## Si0.84375Ge0.15625/Si0.875Ge0.125 on Si(001)
ML-HSE06 + spin-orbit coupling results
remark: this method failed a lab check
VBO (Si0.84375Ge0.15625 − Si0.875Ge0.125): 0.03 eV

## LuAl2 in No. 2
ML-r2SCAN results
plasma energy ħω_p: 3.79 eV

## Zr3B in No. 164
ML-r2SCAN results
estimated energy band gap: 0.00 eV

## BeTe in No. 186, Sb dopant on a Te site
an ML model of the study of a defect (r2SCAN+rVV10, against HSE06's band edges) results
remark: further charges may be stable
ΔEf of the defect at midgap under optimal growth conditions for its formation: 0.12 eV